Machine-learning estimates, not calculations

formula, theory, remark, work of separation [J/m²]
Cmcm Pd3S(001) on Pm-3m CsBr(110), ML-predicted r2SCAN+rVV10, this method failed a lab check: work of separation, 0.56
Ti (0001) on a Nb-terminated Nb₂AlC (0001) substrate, ML-predicted r2SCAN+rVV10, "this method has passed no lab check, and failed one on pairs that react", 4.88
hexagonal Zr (0001) grown on cubic TbHg (100), ML-predicted r2SCAN+rVV10, -, 2.92
hexagonal AuSn (0001) grown on hexagonal WB₂ (0001), ML-predicted r2SCAN+rVV10, -, 3.03
Fm-3m ThSe(100) on P-6m2 WC(11-20), ML-predicted r2SCAN+rVV10, -, 2.77
cubic PrH₂ (111) grown on tetragonal CuGaSe₂ (110), ML-predicted r2SCAN+rVV10, this method failed a lab check: work of separation, 1.22
face-centered cubic Pt (110) grown on orthorhombic ZrGeTe₄ (010), ML-predicted r2SCAN+rVV10, this method failed a lab check: work of separation, 1.98
cubic YIr₂ (110) grown on ε-Ni₃N (11-21), ML-predicted r2SCAN+rVV10, -, 3.76
Cu3Au-type NbIr₃ (111) grown on cubic CoSi (111), ML-predicted r2SCAN+rVV10, -, 4.44
cubic TaIr₃ (100) grown on α-Al (110), ML-predicted r2SCAN+rVV10, -, 5.68
tetragonal CdGeAs₂ (100) grown on cubic SrTiO₃ (100), ML-predicted r2SCAN+rVV10, -, 0.72
orthorhombic SrSn (010) grown on monoclinic YTaO₄ (001), ML-predicted r2SCAN+rVV10, this method failed a lab check: work of separation, 0.91
B2 YbIn (110) grown on marcasite-type NiSb₂ (101), ML-predicted r2SCAN+rVV10, -, 1.7
tetragonal CuAl₂ (211) grown on tetragonal SrS₂ (001), ML-predicted r2SCAN+rVV10, this method failed a lab check: work of separation, 1.97
hexagonal Mg (0001) grown on tetragonal Co₂B (110), ML-predicted r2SCAN+rVV10, -, 2.99
hexagonal NbN (10-11) grown on tetragonal Ba₂ZnN₂ (101), ML-predicted r2SCAN+rVV10, this method failed a lab check: work of separation, 2.06
Fm-3m HoS(100) on I41/a SrMoO4(001), ML-predicted r2SCAN+rVV10, this method failed a lab check: work of separation, 1.39
tetragonal SrHCl (001) grown on orthorhombic FeP₂ (101), ML-predicted r2SCAN+rVV10, -, 0.39
tetragonal ZnSnP₂ (110) grown on hexagonal CuScO₂ (11-20), ML-predicted r2SCAN+rVV10, -, 0.92
Cu3Au-type NbIr₃ (111) grown on hexagonal La₁₀Si₈O₃ (10-10), ML-predicted r2SCAN+rVV10, -, 3.34
AlB2-type YbSi₂ (11-21) grown on hexagonal YGa₂ (0001), ML-predicted r2SCAN+rVV10, -, 2.37
orthorhombic CaTi₂O₄ (010) grown on face-centered cubic Pb (110), ML-predicted r2SCAN+rVV10, -, 1.23
Pm-3m VIr3(110) on P-4m2 InGaSb2(100) [zincblende (110)], ML-predicted r2SCAN+rVV10, this method failed a lab check: work of separation, 3.01
Sc (0001) on a B-terminated VB₂ (0001) substrate, ML-predicted r2SCAN+rVV10, "this method has passed no lab check, and failed one on pairs that react", 5.77
rhombohedral Bi₄Se₃ (0001) grown on hexagonal NbAu₂ (11-20), ML-predicted r2SCAN+rVV10, -, 1.35
NaCl-type HoS (100) grown on cubic LaZn (100), ML-predicted r2SCAN+rVV10, -, 1.61
orthorhombic Nb₂B₃ (010) grown on CsCl-type TiRe (110), ML-predicted r2SCAN+rVV10, -, 4.63
rhombohedral ZnPdF₆ (0001) grown on rhombohedral RbHoSe₂ (10-14), ML-predicted r2SCAN+rVV10, -, 1.38
orthorhombic Ir₃Si₄ (100) grown on hexagonal Si₃N₄ (10-10), ML-predicted r2SCAN+rVV10, this method failed a lab check: work of separation, 2.76
tetragonal Nb₃Si₂ (100) grown on cubic ErSb (100), ML-predicted r2SCAN+rVV10, -, 2.06
rhombohedral Sr₂NBr (0001) grown on B1 LiF (100), ML-predicted r2SCAN+rVV10, -, 0.14
orthorhombic ZrTe₅ (010) grown on trigonal La₂O₂Se (0001), ML-predicted r2SCAN+rVV10, this method failed a lab check: work of separation, 0.34